A fitted model's guesses

Calculations on Li3NbO4 (C2/m, #12) with ML-DFT-r2SCAN yield an effective hole mass of 2.6 mₑ.
With ML-r²SCAN+U+rVV10 and HSE06, we obtain for FeGa3O6 (Ia-3) a high-frequency relative permittivity of 4.3.
With ML-r²SCAN, quasi-harmonic to first order, we obtain for Mg2ZnTe3 (Cc, #9) a direction-averaged linear expansion coefficient αL(300 K) computed with the r2SCAN functional of 7 10⁻⁶/K.
Calculations on Cr on Si(110) with ML-r²SCAN with HSE06 band edges (remark: this method failed a lab check) yield an electron Schottky barrier of 0.4 eV.
With ML-DFT-PBEsol, we obtain for Ba2Ni2Ag2Ge (I4/mmm) an electron-phonon resistivity at 300 K of 38 μΩ-cm.
With ML-DFT-r2SCAN, we obtain for YbPd3 (Pmmn, #59) a plasma energy ħω_p of 2.8 eV.
With ML-DFT-r2SCAN, we obtain for CsY2CuS4 (Cmcm) a static dielectric constant of 13.
With ML-DFT-r2SCAN, we obtain for the (110) surface of Sr3Ga2P4 (C2/c, #15) a γ_surf of 0.7 J m⁻².